Surrogate-model predictions

Task: estimate the ML-estimated HSE06 hybrid DFT result for As migration by the vacancy mechanism in Al2O3 (C2/m) (θ-phase, on Al's site, paired with a vacancy of Al, charge -1).
Answer: migration barrier 3.36 eV

Q: What does ML-estimated HSE06 hybrid DFT give for interstitial Cu next to interstitial Cu in HfSiO4 (I41/amd)?
A: The binding energy (neutral pair from neutral constituents, positive = bound) is 2.5 eV.